Machine-learning estimates for possibly hypothetical materials (not first-principles results)

[an ML model of a dielectric-dependent hybrid + SOC] LaInO3/SrTiO3 on PbSnO3(001) (remark: this method failed a lab check): CBO (SrTiO3 relative to LaInO3) = -1.40 eV